{"formula": "amorphous Ge80Mg20 oxynitride with 40% N", "xc": "an ML model of a learned potential", "density [g/cm³]": 3.82}
{"formula": "Rb3Cu2HgF9", "sg": "P-3m1", "xc": "ML-DFT-HSE06", "estimated band gap [eV]": 2.56}